Task: estimate the ML-DFT-r2SCAN result for orthorhombic IrInRu (No. 69).
Answer: smallest intraband plasma frequency 3.1 eV

Task: estimate the ML-DFT-r2SCAN result for tetragonal Cu₂CaGeSi (No. 107).
Answer: Young's modulus (Y) 135 GPa

Task: estimate the ML-r2SCAN+rVV10 result for Y8P3Te4S (R-3m).
Answer: cohesive energy Ec 5.5 eV atom⁻¹

Q: What does ML-r2SCAN shifted to the HSE06 gap + SOC give for monoclinic SnIn₂Pa₇Br₇O₁₈ (No. 5)?
A: The refractive index nc at 589 nm is 2.2.